Output of a DFT surrogate for real and hypothetical materials (not simulated directly)

ML-r2SCAN with HSE06 band edges predicts that S at the P position in AlGeP [P3m1, no. 156] (under the most favorable growth conditions for the defect) (remark: further charges may be stable) has a midgap formation energy of 0.67 eV.

ML-r2SCAN with HSE06 band edges gives F on Se's site in Y2Se3 [C2/m] (in the growth that favours it most) (remark: further charges may be stable) a midgap formation energy of 0.27 eV.

ML-r2SCAN with HSE06 band edges predicts that a vacancy on the Lu sublattice in TaLuRa₂O₆ [Fm3̄m, no. 225] (under the most favorable growth conditions for the defect) (remark: further charges may be stable) has a midgap formation energy of -0.06 eV.

ML-r2SCAN+rVV10 with HSE06 band edges gives a vacancy on the Ca sublattice in CaB₂Se₄ [Cccm, no. 66] (under the most favorable growth conditions for the defect) (remark: further charges may be stable) a midgap formation energy of 0.59 eV.

ML-r2SCAN with HSE06 band edges predicts that F on S's site in FeAsS [P21/c] (in the growth that favours it most) (remark: further charges may be stable) has a midgap formation energy of 2.36 eV.

ML-r2SCAN with HSE06 band edges predicts that Si on Al's site in Zn5Al6O14 [Cmc21] (in the growth that favours it most) (remark: further charges may be stable) has a midgap formation energy of -0.61 eV.

ML-r2SCAN with HSE06 band edges predicts that Li at the Be position in SnBeCu₂SeS₃ [P1̄, no. 2] (under the most favorable growth conditions for the defect) (remark: further charges may be stable) has a midgap formation energy of 0.28 eV.

an ML model of the study of a defect (r2SCAN+rVV10, against HSE06's band edges) gives interstitial F in Pb2Se5 [P1] (remark: further charges may be stable) a defect formation energy at mid-gap under the most favorable growth conditions of 0.10 eV.

an ML model of the study of a defect (r2SCAN, against HSE06's band edges) predicts that Mg at the Ga position in AlGaSb₂ [R3m, no. 160] (remark: further charges may be stable) has a defect formation energy at mid-gap under the most favorable growth conditions of 0.38 eV.

an ML model of the study of a defect (r2SCAN, against HSE06's band edges, with one trapped carrier's self-interaction removed) predicts that C at the P position in AlZnPSe [R3m, no. 160] (remark: further charges may be stable) has a defect formation energy at mid-gap under the most favorable growth conditions of 1.21 eV.

ML-r2SCAN with HSE06 band edges gives Bi on B's site in Mg2(BO3)F [Pnma] (in the growth that favours it most) (remark: further charges may be stable) a midgap formation energy of 2.85 eV.

ML-r2SCAN with HSE06 band edges predicts that Ge at the Mg position in Zn₅MgO₆ [Cm, no. 8] (under the most favorable growth conditions for the defect) (remark: further charges may be stable) has a midgap formation energy of -0.98 eV.

ML-r2SCAN with HSE06 band edges predicts that a vacancy on the Br sublattice in NdO₂H₂Br [P2₁/m, no. 11] (under the most favorable growth conditions for the defect) (remark: further charges may be stable) has a midgap formation energy of 0.68 eV.

ML-r2SCAN with HSE06 band edges gives a Rb-on-Au antisite in AuRb₃Se₂ [I4₁32, no. 214] (under the most favorable growth conditions for the defect) (remark: further charges may be stable) a midgap formation energy of 0.99 eV.

ML-r2SCAN+rVV10 with HSE06 band edges gives Sb on Te's site in Te [P3121] (in the growth that favours it most) (remark: further charges may be stable) a midgap formation energy of 0.29 eV.

ML-r2SCAN with HSE06 band edges gives Al at the Y position in Y₂SrSi₃O₁₀ [P1̄, no. 2] (under the most favorable growth conditions for the defect) (remark: further charges may be stable) a midgap formation energy of 1.12 eV.

ML-r2SCAN with HSE06 band edges predicts that S at the F position in InBa₂O₃F [P4/nmm, no. 129] (under the most favorable growth conditions for the defect) (remark: further charges may be stable) has a midgap formation energy of 0.76 eV.

ML-r2SCAN+rVV10 with HSE06 band edges gives a Cu-on-Zn antisite in ZnCuAgSiSe₄ [I4̄, no. 82] (under the most favorable growth conditions for the defect) (remark: further charges may be stable) a midgap formation energy of -0.02 eV.

ML-r2SCAN+rVV10 with HSE06 band edges predicts that a Se-on-Ce antisite in CeSe₂O₈ [C2/m, no. 12] (under the most favorable growth conditions for the defect) (remark: further charges may be stable) has a midgap formation energy of 1.50 eV.

ML-r2SCAN with HSE06 band edges predicts that interstitial H in ZnGeAsP [Cmcm] (in the growth that favours it most) (remark: further charges may be stable) has a midgap formation energy of 1.46 eV.

an ML model of the study of a defect (r2SCAN, against HSE06's band edges) gives an interstitial H atom in Cd₄SeS₃ [Pmn2₁, no. 31] (remark: further charges may be stable) a defect formation energy at mid-gap under the most favorable growth conditions of 1.20 eV.

ML-r2SCAN+rVV10 with HSE06 band edges gives a vacancy on the S sublattice in Mg₃Se₂S [Cc, no. 9] (under the most favorable growth conditions for the defect) (remark: further charges may be stable) a midgap formation energy of 1.32 eV.

ML-r2SCAN with HSE06 band edges predicts that Fe at the Si position in GeSi₈C₉ [P3m1, no. 156] (under the most favorable growth conditions for the defect) (remark: further charges may be stable) has a midgap formation energy of 3.26 eV.

an ML model of the study of a defect (r2SCAN, against HSE06's band edges) gives interstitial Cu in GeSi7 [P-43m] (remark: further charges may be stable) a defect formation energy at mid-gap under the most favorable growth conditions of 1.51 eV.

ML-r2SCAN with HSE06 band edges gives Sr at the Ag position in Ag₂BiLaO₂Se₂ [P4mm, no. 99] (under the most favorable growth conditions for the defect) (remark: further charges may be stable) a midgap formation energy of 1.78 eV.

an ML model of the study of a defect (r2SCAN+rVV10, against HSE06's band edges) gives an interstitial Cu atom in Bi₃SbTe₆ [P2₁/m, no. 11] (remark: further charges may be stable) a defect formation energy at mid-gap under the most favorable growth conditions of 0.28 eV.

ML-r2SCAN+rVV10 with HSE06 band edges predicts that interstitial Ni in Ni₂SiTe₃ [Cc, no. 9] (under the most favorable growth conditions for the defect) (remark: further charges may be stable) has a midgap formation energy of 1.21 eV.

ML-r2SCAN with HSE06 band edges gives Cl at the O position in yttrium orthovanadate [I4₁/amd, no. 141] (under the most favorable growth conditions for the defect) (remark: further charges may be stable) a midgap formation energy of 1.10 eV.

an ML model of the study of a defect (r2SCAN, against HSE06's band edges) predicts that an interstitial H atom in AlGa₃P₄ [I4̄2m, no. 121] (remark: further charges may be stable) has a defect formation energy at mid-gap under the most favorable growth conditions of 2.21 eV.

an ML model of the study of a defect (r2SCAN, against HSE06's band edges) gives N at the Se position in MgAg₂SiSe₃S [Cm, no. 8] (remark: further charges may be stable) a defect formation energy at mid-gap under the most favorable growth conditions of 2.35 eV.

ML-r2SCAN with HSE06 band edges predicts that F on S's site in YCuS2 [Pnma] (in the growth that favours it most) (remark: further charges may be stable) has a midgap formation energy of 1.48 eV.

ML-r2SCAN with HSE06 band edges predicts that Ni at the Mg position in Mg₂NF [I4₁/amd, no. 141] (under the most favorable growth conditions for the defect) (remark: further charges may be stable) has a midgap formation energy of 1.95 eV.